# Values estimated by a neural network for possibly hypothetical materials (not simulated directly)

At the ML-HSE06 with spin–orbit coupling level, the interface of Mg$_{0.1875}$Cd$_{0.8125}$Se with Al$_{0.9375}$Ga$_{0.0625}$P$_{0.625}$Sb$_{0.375}$, coherently strained to (001)-oriented Zn$_{0.4375}$Cd$_{0.5625}$Se (remark: this method failed a lab check) shows a valence-band edge of Cd$_{0.8125}$Mg$_{0.1875}$Se above that of Al$_{0.9375}$Ga$_{0.0625}$P$_{0.625}$Sb$_{0.375}$ of -1.0 eV.
At the ML-r2SCAN with HSE06's shift level, glassy Ge$_{0.16}$P$_{0.05}$Te$_{0.68}$Se$_{0.11}$ (remark: a learned potential made the glass; this method failed a lab check) shows a predicted Tauc gap of 0.7 eV.
According to ML-r²SCAN, TlY$_{2}$BiO$_{7}$(001) (C222$_{1}$) has a surface energy γ of 1.1 J/m².
According to ML-TASK, NaSmTi2O6 (P-1) (remark: 4f levels left out) has a predicted bandgap energy of 4.2 eV.